# Neural-network predictions for materials that may not exist

1. amorphous Si–Ta–O–N (25.4 at.% Si, 8.5 at.% Ta, 54.9 at.% O and 11.3 at.% N): ML-r2SCAN (remark: a learned potential made the glass) predicted energy gap including band tails 2.70 eV
2. amorphous Ga19Y15.7Sr6.6O58.7: ML-r2SCAN (remark: a learned potential made the glass) predicted energy gap including band tails 3.68 eV